non-crystalline Ga₃₈Ge₁₃Se₃₄S₁₅ (at.%) / ML-HSE06 (remark: a learned potential made the glass) / estimated E_gap (excl. tail states): 2.34 eV
HfO₄Ti [P2/c], point defect Hᵢ / ML-DD-RSH-CAM (remark: further charges may be stable) / transition level ε(1+/0) measured from the VBM: 4.32 eV
non-crystalline (B₂O₃)₀.₄₀₈(SiO₂)₀.₅₉₂ / ML-r²SCAN+rVV10 (remark: a learned potential made the glass) / density ρ: 2.05 g/cm3
Sr2Sb2O2S3 [C2/m], (201) surface, from the bulk band edges / ML-HSE06 / valence band maximum below the vacuum level: 4.57 eV
Cs₅F₁₇GeMg₄ [P2₁/c] / ML-r2SCAN (remark: without LO-TO splitting) / highest-frequency Γ mode without LO–TO splitting: 598 1/cm
BaSmCuSe3 [Cmcm] / ML-r²SCAN+rVV10 / modulus of rigidity: 26.4 GPa
WO₃(010)/Sb(0001) interface / ML-r²SCAN+rVV10 with HSE06 band edges / n-type Schottky barrier height: 0.17 eV
Ir₂Pt₂Zn [C2/m] / ML-r2SCAN / modulus of rigidity: 111 GPa
CuMnNb [P6̄m2] / ML-r2SCAN / modulus of rigidity: 72 GPa
NiSnRhF6 [C2/c] / ML-r²SCAN+U / electron effective mass: 5.2 m0
In₀.₂₅Ga₀.₇₅As/AlAs₀.₄₃₇₅P₀.₅₆₂₅ (substrate: GaAs(110)) / ML-HSE06 + SOC (remark: this method failed a lab check) / conduction band offset E_c(AlAs₀.₄₃₇₅P₀.₅₆₂₅) − E_c(In₀.₂₅Ga₀.₇₅As): 0.13 eV
SrPd2Sb [Pnma], (100) surface / ML-r2SCAN / workfunction: 2.48 eV